{"compound": "Mo8Ca7Sb16GeP32", "space_group": "P1", "method": "ML-HSEsol", "predicted energy band gap [eV]": 0.73}
{"compound": "Mo(110) on MgB-ended MgB2(10−14) (aluminium diboride structure)", "method": "ML-r2SCAN+rVV10", "remark": "this method failed a lab check", "work of separation W_sep [J/m^2]": 3.50}
{"compound": "monazite NdPO4(001)/hexagonal CdS(11-20) heterostructure", "method": "ML-r2SCAN+rVV10 with HSE06 band edges", "remark": "4f levels left out", "VBO (NdPO4 − CdS) [eV]": -2.08}
{"compound": "Ba9SiP3N3O14", "space_group": "Cc", "method": "ML-r2SCAN meta-GGA", "remark": "without LO-TO splitting", "ω_max(Γ) [cm^-1]": 1103}
{"compound": "RbTlIn2TeSe3", "space_group": "P6_3", "method": "ML-r2SCAN+rVV10", "hole effective mass [m_e]": 1.24}
{"compound": "CdMgF4", "space_group": "Cmc21", "system": "S on F's site, in the growth that favours it most", "method": "ML-r2SCAN with HSE06 band edges", "remark": "further charges may be stable", "formation energy ΔEf with the Fermi level at the center of the bandgap [eV]": 2.41}
{"compound": "BaFe2Nb2S9", "space_group": "Fmm2", "method": "ML-r2SCAN+U", "hole effective mass [m_e]": 2.51}
{"compound": "a-Al26.6Ta7.7Si2.2O63.5", "method": "an ML model of a learned potential", "mass density [g/cm³]": 4.25}
{"compound": "double-layer Zn3Si2O5(OH)4", "method": "ML-r2SCAN+rVV10", "remark": "this method failed a lab check", "ideal work of separation [J/m^2]": 0.349}
{"compound": "Mo4N3", "space_group": "P6_3/mmc", "method": "ML-r2SCAN meta-GGA", "shear modulus of elasticity [GPa]": 167}
{"compound": "C16H12FNO5S", "space_group": "P-1", "method": "ML-r2SCAN+rVV10", "hole effective mass [m_e]": 10.3}
{"compound": "a-Si26.9B5.8Ti3.5Zr2.3O37N24.6", "method": "ML-r2SCAN+rVV10", "remark": "a learned potential made the glass", "per-atom formation energy [eV atom⁻¹]": -2.13}
{"compound": "Ra4InNbO8", "space_group": "Cmmm", "method": "ML-HSE06 hybrid DFT", "high-frequency dielectric constant ε∞": 4.15}
{"compound": "Hf8CN4", "space_group": "R-3m", "system": "(10-17) facet", "method": "ML-r2SCAN meta-GGA", "WF [eV]": 3.57}
{"compound": "Zn5Bi2Sb3N5", "space_group": "C2/m", "system": "(001) facet", "method": "ML-r2SCAN+rVV10", "surface energy per unit area [J/m^2]": 0.23}
{"compound": "Ni(111)/WSi-ended W5Si3(110)", "method": "ML-r2SCAN+rVV10", "remark": "this method failed a lab check", "work of separation W_sep [J/m^2]": 4.81}
{"compound": "lithium in copper at 500 K", "method": "ML-r2SCAN meta-GGA", "segregation free energy at grain boundaries (ΔF_seg) [eV]": -0.25}
{"compound": "B20C3N2", "space_group": "P3m1", "method": "ML-HSE06 hybrid DFT", "predicted energy band gap [eV]": 2.68}
{"compound": "LiIr2Sn2Si2", "space_group": "R-3m", "system": "(0001) facet", "method": "ML-r2SCAN meta-GGA", "NH3 adsorption energy (r2SCAN) [eV]": -0.70}
{"compound": "pentlandite-type Co8PdS8", "system": "Co_Pd + Pd_Co antisite pair, charge: 0", "method": "ML-r2SCAN meta-GGA", "total energy change on exchanging the positions of two nearby atoms [eV]": 0.72}
{"compound": "Ag", "space_group": "Fm-3m", "system": "isolated P solute atom", "method": "ML-r2SCAN meta-GGA", "solution energy relative to the elemental solute [eV]": 0.77}
{"compound": "amorphous Ge88Sc12 oxynitride with 37% N", "method": "ML-r2SCAN meta-GGA", "remark": "a learned potential made the glass", "ΔE_form [eV atom⁻¹]": -1.62}
{"compound": "LiSi8As3", "space_group": "P2_1/m", "system": "(001) facet, from the bulk band edges", "method": "ML-r2SCAN+rVV10", "IP [eV]": 3.85}
{"compound": "SiNF", "space_group": "P21/c", "method": "ML-r2SCAN+rVV10", "formation energy per atom [eV atom⁻¹]": -2.23}